Q: What does ML-r2SCAN with HSE06 band edges give for As on Se's site in Cu2MgSiTeSe3 (space group Cm) (in the growth that favours it most) (remark: further charges may be stable)?
A: The formation energy for E_F in the middle of the band gap is 0.7 eV.

Q: What does an ML model of the study of a defect (r2SCAN, against HSE06's band edges) give for a substitutional In impurity at the Zn site (In(Zn)) in CdZnTe₂ (cadmium zinc telluride) (space group I4̄2d) (remark: further charges may be stable)?
A: The defect formation energy at mid-gap under the most favorable growth conditions is 0.1 eV.

Task: estimate the ML-r2SCAN+rVV10 with HSE06 band edges result for a substitutional F impurity at the S site (F(S)) in HgS (mercury sulfide) (space group P3₂21) (optimal growth conditions for forming the defect) (remark: further charges may be stable).
Answer: formation energy for E_F in the middle of the band gap 0.9 eV

Q: What does ML-r2SCAN with HSE06 band edges give for a substitutional Ga impurity at the Ti site (Ga(Ti)) in K₂TiO₃ (potassium titanium oxide) (space group Cmcm) (optimal growth conditions for forming the defect) (remark: further charges may be stable)?
A: The formation energy for E_F in the middle of the band gap is 0.5 eV.

Task: estimate the ML-r2SCAN with HSE06 band edges result for antisite Al on the Tl sublattice (Al(Tl)) in Tl₇AlO₁₂ (thallium aluminum oxide) (space group P1̄) (optimal growth conditions for forming the defect) (remark: further charges may be stable).
Answer: formation energy for E_F in the middle of the band gap 0.5 eV

Q: What does ML-r2SCAN with HSE06 band edges give for a Re vacancy (V(Re)) in Nd₂ReO₅ (neodymium rhenium oxide) (space group R3m) (optimal growth conditions for forming the defect) (remark: further charges may be stable)?
A: The formation energy for E_F in the middle of the band gap is 2.3 eV.

Q: What does ML-r2SCAN with HSE06 band edges give for Y on Tb's site in Tb2S3 (space group Pnma) (in the growth that favours it most) (remark: further charges may be stable)?
A: The formation energy for E_F in the middle of the band gap is 0.0 eV.

Task: estimate the ML model of the study of a defect (r2SCAN+rVV10, against HSE06's band edges) result for H in an interstitial position (Hᵢ) in Ag2 Ge1 Mg1 Te4 (space group I4̄2m) (remark: further charges may be stable).
Answer: defect formation energy at mid-gap under the most favorable growth conditions 1.6 eV

Q: What does ML-r2SCAN+rVV10 with HSE06 band edges give for a substitutional vanadium impurity at the Mo site in Mo2 S1 Se3 (space group P3m1) (optimal growth conditions for forming the defect) (remark: further charges may be stable)?
A: The formation energy for E_F in the middle of the band gap is -0.2 eV.

Q: What does ML-r2SCAN with HSE06 band edges give for interstitial H in MgAl2O4 (space group Fd-3m) (in the growth that favours it most) (remark: further charges may be stable)?
A: The formation energy for E_F in the middle of the band gap is 2.1 eV.

Q: What does an ML model of the study of a defect (r2SCAN, against HSE06's band edges) give for a substitutional P impurity at the Ge site (P(Ge)) in Ba₄Ga₈Ge₁₅ (barium gallium germanide) (space group I4̄2m) (remark: further charges may be stable)?
A: The defect formation energy at mid-gap under the most favorable growth conditions is 0.3 eV.

Task: estimate the ML-r2SCAN with HSE06 band edges result for a substitutional Li impurity at the Zn site (Li(Zn)) in Ba₄ZnO₅ (barium zinc oxide) (space group C2/m) (optimal growth conditions for forming the defect) (remark: further charges may be stable).
Answer: formation energy for E_F in the middle of the band gap -0.4 eV

Q: What does ML-r2SCAN with HSE06 band edges give for a substitutional In impurity at the Ga site (In(Ga)) in AgCd₂GaS₄ (silver cadmium gallium sulfide) (space group I4̄2m) (optimal growth conditions for forming the defect) (remark: further charges may be stable)?
A: The formation energy for E_F in the middle of the band gap is 0.1 eV.

Q: What does ML-r2SCAN with HSE06 band edges give for a S vacancy (V(S)) in SrLaAuS₃ (strontium lanthanum gold sulfide) (space group Cmcm) (optimal growth conditions for forming the defect) (remark: further charges may be stable)?
A: The formation energy for E_F in the middle of the band gap is 2.0 eV.

Task: estimate the ML model of the study of a defect (r2SCAN+rVV10, against HSE06's band edges) result for a substitutional Na impurity at the In site (Na(In)) in In₂SnTe (indium tin telluride) (space group I4̄2d) (remark: further charges may be stable).
Answer: defect formation energy at mid-gap under the most favorable growth conditions 2.0 eV

Q: What does ML-r2SCAN with HSE06 band edges give for a substitutional N impurity at the Se site (N(Se)) in Cu2 Hg1 S1 Se3 Si1 (space group Cm) (optimal growth conditions for forming the defect) (remark: further charges may be stable)?
A: The formation energy for E_F in the middle of the band gap is 3.0 eV.

Task: estimate the ML-r2SCAN with HSE06 band edges result for V on Si's site in MgSiN2 (space group Pna21) (in the growth that favours it most) (remark: further charges may be stable).
Answer: formation energy for E_F in the middle of the band gap 1.6 eV

Q: What does ML-r2SCAN with HSE06 band edges give for a substitutional Ge impurity at the S site (Ge(S)) in Cd1 Ga4 P4 S1 (space group R3m) (optimal growth conditions for forming the defect) (remark: further charges may be stable)?
A: The formation energy for E_F in the middle of the band gap is 1.7 eV.

Q: What does ML-r2SCAN with HSE06 band edges give for a substitutional O impurity at the Se site (O(Se)) in CuSr₂GaSe₄ (copper strontium gallium selenide) (space group I4̄2m) (optimal growth conditions for forming the defect) (remark: further charges may be stable)?
A: The formation energy for E_F in the middle of the band gap is 1.3 eV.

Task: estimate the ML model of the study of a defect (r2SCAN+rVV10, against HSE06's band edges) result for a substitutional Al impurity at the Si site (Al(Si)) in As4 Cd1 In2 Si1 (space group I4̄2m) (remark: further charges may be stable).
Answer: defect formation energy at mid-gap under the most favorable growth conditions 0.3 eV

Q: What does ML-r2SCAN with HSE06 band edges give for O vacancy in Y2Mo3O12 (space group Pba2) (in the growth that favours it most) (remark: further charges may be stable)?
A: The formation energy for E_F in the middle of the band gap is 0.9 eV.

Task: estimate the ML-r2SCAN with HSE06 band edges result for a substitutional Ca impurity at the Sr site (Ca(Sr)) in Sr₆ZrO₈ (strontium zirconium oxide) (space group Fm3̄m) (optimal growth conditions for forming the defect) (remark: further charges may be stable).
Answer: formation energy for E_F in the middle of the band gap 0.1 eV

Q: What does ML-r2SCAN+rVV10 with HSE06 band edges give for H in an interstitial position (Hᵢ) in 2H epsilon-GaSe (optimal growth conditions for forming the defect) (remark: further charges may be stable)?
A: The formation energy for E_F in the middle of the band gap is 1.8 eV.

Task: estimate the ML-r2SCAN+rVV10 with HSE06 band edges result for a substitutional Er impurity at the Hg site (Er(Hg)) in Mg₂HgTe₃ (magnesium mercury telluride) (space group P6₁) (optimal growth conditions for forming the defect) (remark: further charges may be stable).
Answer: formation energy for E_F in the middle of the band gap 1.1 eV